crystal  functional  remark  effective gate work function φ$_m$,eff [eV]
crystalline Mo3VN4 on amorphous HfO2 with 4.5 O/nm² between them  ML-r2SCAN meta-GGA  a learned potential made the glass; this method failed a lab check  5.14
amorphous HfSiO$_4$ with a Sr$_3$Ca metal gate  ML-r2SCAN meta-GGA  a learned potential made the glass; this method failed a lab check  3.63